# Neural-network predictions for real and hypothetical materials

| Crystal | Space group | Theory | Plasmonic figure of merit −ε′/ε″ at 633 nm |
|---|---|---|---|
| Sr2Mg3Cu2Au | No. 8 | ML-r2SCAN | 0.84 |